Formula; Theory; n-type Schottky barrier [eV]
Pt(111)/LiGaO₂(010) interface; ML-r2SCAN+rVV10 with HSE06 band edges; 2.18
Rh(001)/LiGaO₂(100) interface; ML-r2SCAN+rVV10 with HSE06 band edges; 1.98
Cu(111)/Zr-terminated CaZrO₃(010) interface; ML-r2SCAN+rVV10 with HSE06 band edges; 2.31
Ir(111)/YF₃(111) interface; ML-r2SCAN+rVV10 with HSE06 band edges; 4.87
Sn(100)/corundum-structured In₂O₃(0001) interface; ML-r2SCAN+rVV10 with HSE06 band edges; -0.49
TiN(001) on MgWO4(010) (wolframite structure); ML-r2SCAN+rVV10 with HSE06 band edges; 0.25
W(110)/AlF₃(10−10) interface; ML-r2SCAN+rVV10 with HSE06 band edges; 3.36
Pt(001) on C(110) (diamond structure); ML-r2SCAN+rVV10 with HSE06 band edges; 3.99
TiAl(101) on Sn-ended SrSnO3(010) (orthorhombic perovskite structure); ML-r2SCAN+rVV10 with HSE06 band edges; 0.09
Au(001) on Li2O(111) (antifluorite structure); ML-r2SCAN+rVV10 with HSE06 band edges; 5.16
Au(111) on Sc2O3(110) (bixbyite structure); ML-r2SCAN+rVV10 with HSE06 band edges; 3.21
Ta(110)/Nb₂O₅(100) interface; ML-r2SCAN+rVV10 with HSE06 band edges; 0.40